Surrogate-model predictions for materials that may not exist (not calculations)

Crystal, Space group, System, Method, Remark, (−1/0) defect level above the top of the valence band [eV]
LaOBr, P4/nmm, O vacancy, ML-HSE06, further charges may be stable, 5.28
Sn2ZnSiSe4, Pmn21, Sn on Zn's site, ML-DD-RSH-CAM, further charges may be stable, 1.04
SrAl2S4, No. 70, substitutional P impurity at the S site, ML-HSE06, further charges may be stable, 1.95
CsSc3S5, No. 12, substitutional Ni impurity at the Sc site, ML-r2SCAN+rVV10 with HSE06 band edges, further charges may be stable, 0.75
Mg2SiO4, No. 74, substitutional Ni impurity at the Mg site, ML-r2SCAN with HSE06 band edges, further charges may be stable, 5.70
Ca5Ge2N6, No. 15, Ge vacancy, ML-r2SCAN with HSE06 band edges, further charges may be stable, 2.17
BaSi7P10, No. 1, substitutional C impurity at the P site, ML-r2SCAN with HSE06 band edges, further charges may be stable, 0.22
Lu2Ge2O7, No. 12, substitutional Mg impurity at the Lu site, ML-r2SCAN with HSE06 band edges, further charges may be stable, 1.56
Sr4SbAsO, No. 107, substitutional Li impurity at the Sr site, ML-HSE06, further charges may be stable, 0.05
Ag2NiSiSe4, No. 31, substitutional Li impurity at the Ni site, ML-r2SCAN with HSE06 band edges, further charges may be stable, 0.17
OsGe2, No. 14, Ge vacancy, ML-DD-RSH-CAM, further charges may be stable, 0.22
MgAl2SiAs4, No. 26, substitutional S impurity at the As site, ML-HSE06, further charges may be stable, 1.81
CdGeP2, No. 122, P vacancy, ML-r2SCAN with HSE06 band edges, further charges may be stable, 0.71
V2O5, No. 11, substitutional Fe impurity at the vanadium site, ML-r2SCAN+rVV10 with HSE06 band edges, further charges may be stable, 1.77
AgBiS2, No. 12, Bi-on-S antisite, ML-r2SCAN with HSE06 band edges, further charges may be stable, 0.38
clinopyroxene CaMgGe2O6, -, Ge vacancy, ML-HSE06, further charges may be stable, 2.66
YP, F-43m, P on Y's site, ML-r2SCAN with HSE06 band edges, further charges may be stable, 1.93
BaNbSbO6, No. 163, substitutional Ti impurity at the Nb site, ML-r2SCAN with HSE06 band edges, further charges may be stable, 1.50
SrCuSF, No. 129, substitutional Ni impurity at the Cu site, ML-r2SCAN with HSE06 band edges, further charges may be stable, 2.06
Ag2SnSrS4, No. 31, Ag vacancy, ML-r2SCAN with HSE06 band edges, further charges may be stable, 0.13
MgSc2Se4, Pmma, Zr on Sc's site, ML-DD-RSH-CAM, further charges may be stable, 2.34
MgO2, Pa-3, Cl on O's site, ML-HSE06, further charges may be stable, 3.28
MgSiAsP, No. 9, substitutional C impurity at the As site, ML-HSE06, further charges may be stable, 0.14
NaYZrS4, No. 10, Y-on-Na antisite, ML-r2SCAN with HSE06 band edges, further charges may be stable, 2.47